Machine-learning estimates, not calculations

ML-r2SCAN run on In2O3, interstitial Ge atoms in the +4 charge state, bixbyite finished: migration barrier = 1.34 eV
ML-estimated r2SCAN run on ZrO2 (P21/c), Pd migration by the interstitial mechanism, monoclinic, charge +3 finished: energy barrier for diffusion (excluding formation) = 3.3 eV
ML-predicted HSE06 run on wurtzite BeO, Sb_i [+3] finished: migration barrier = 2.77 eV
estimated HSE06 run on AlN, interstitial Ag atom [0], wurtzite finished: migration enthalpy = 0.63 eV
ML-r2SCAN run on SiC (P63mc), vacancy-mediated Cl diffusion, 4H, on C's site, paired with a vacancy of C, charge +3 finished: rate-limiting migration barrier = 4.7 eV
estimated HSE06 run on Si3N4, Se(N) diffusing via V(N) [+2], β-phase finished: activation energy for migration = 5.06 eV
ML-estimated r2SCAN run on GaN, Ta_Ga–V_Ga pair in the -4 charge state, wurtzite finished: energy barrier for diffusion (excluding formation) = 2.3 eV
estimated r2SCAN run on HfO2 (P21/c), phosphorus migration by the interstitial mechanism, monoclinic, charge +1 finished: diffusion barrier = 2.31 eV
ML-estimated r2SCAN run on ZnTe, F_Te bound to a nearest-neighbour Te vacancy carrying total charge -1, zinc-blende finished: hopping barrier for long-range diffusion = 2.03 eV
ML-HSE06 run on Ga2O3 (C2/m), migration of interstitial Al, β-phase, charge +1 finished: migration barrier = 1.33 eV
ML-r2SCAN run on ZnSe, -1 state of Zn-site Re with an adjacent Zn vacancy, zinc-blende finished: long-range migration barrier = 1.84 eV
surrogate r2SCAN run on SiGe, Cr atom at an interstitial site [0], ordered zinc-blende finished: migration barrier = 0.82 eV
ML-estimated r2SCAN run on Y2O3, Lu on Y moving with a neighbouring V_Y, q = -3, bixbyite finished: migration barrier = 2.93 eV
ML-predicted r2SCAN run on Y3Al5O12 (Ia-3d), interstitial C atoms in the +4 charge state, garnet finished: migration barrier = 1.64 eV
surrogate HSE06 run on SnO2 (P42/mnm), +4 state of the interstitial Pt atom, rutile finished: migration barrier = 1.8 eV
surrogate r2SCAN run on La2O3 (P-3m1), substitutional Br on the O sublattice diffusing with a O vacancy carrying total charge +1, hexagonal finished: long-range migration barrier = 2.83 eV
ML-predicted r2SCAN run on hafnon, HfSiO4, interstitially diffusing Ru carrying total charge 0 finished: migration barrier = 0.99 eV
surrogate r2SCAN run on fcc Au, As on the Au site paired with a Au vacancy finished: rate-limiting migration barrier = 0.25 eV
surrogate HSE06 run on Cu2O (Pn-3m), K migration by the interstitial mechanism, cuprite, charge +1 finished: migration barrier = 0.22 eV